ZnH6O3F2 datasheet
ML-estimated volume per atom (typ.): 8.59 Å³
K2Na12VBi2O13 datasheet
ML-estimated volume per atom (typ.): 14.21 Å³
NdSi4Rh2 datasheet
ML-estimated volume per atom (typ.): 15.14 Å³
Ca0.35Sr0.33Mn0.032Ba0.288F2 datasheet
ML-estimated volume per atom (typ.): 17.13 Å³